Surrogate-model predictions

Diffusion of B-site Hf via B vacancies in boron arsenide (BAs) (F-43m) (zinc-blende, q = +1) was studied in ML-predicted r²SCAN, where its migration barrier equals 3.88 eV.
Within ML-HSE, Pt diffusing interstitially in zinc telluride (ZnTe) (q = 0) is found to have a migration barrier of 0.67 eV.